# Learned estimates of DFT results for real and hypothetical materials (not calculations)

Na2GaIn2 (space group R-3m) | ML-DFT-r2SCAN | modulus of rigidity (G) 14.2 GPa